| formula | theory | remark | electron barrier [eV] |
|---|---|---|---|
| Fe(100)/ML BiOBr contact | ML-r2SCAN+rVV10 with HSE06 band edges | this method failed a lab check | -0.70 |
| VS2/ML HfSe2 contact | ML-r2SCAN+rVV10 with HSE06 band edges | this method failed a lab check | 0.77 |
| TaC(100)/ML h-BN contact | ML-r2SCAN+rVV10 with HSE06 band edges | this method failed a lab check | 2.00 |
| graphite/ML WS2 contact | ML-r2SCAN+rVV10 with HSE06 band edges | this method failed a lab check | 0.71 |
| monolayer α-In2Se3 (octahedral In down) on Ir(100) | ML-r2SCAN+rVV10 with HSE06 band edges | this method failed a lab check | 0.00 |
| RuO2(110)/ML MoSi2N4 contact | ML-r2SCAN+rVV10 with HSE06 band edges | this method failed a lab check | 1.49 |
| Cr(100)/ML PdS2 contact | ML-r2SCAN+rVV10 with HSE06 band edges | this method failed a lab check | 1.39 |
| Cu3Au(111)/ML HfS2 contact | ML-r2SCAN+rVV10 with HSE06 band edges | this method failed a lab check | 0.27 |